These calculated values have been blurred a little, so none is exact

At the approximate HSE06 level, Al on the Hf sublattice with substitutional Zr on the Hf site as its nearest neighbour in polar orthorhombic HfO2 shows a binding energy with pair and constituents neutral of 0.07 eV.